Formula, Space group, Method, High-frequency relative permittivity
CoCu2Sr2O2Se2, "I4/mmm, #139", ML-HSE, 5.94
VYBa2O6, "P1, #1", ML-r²SCAN, 4.77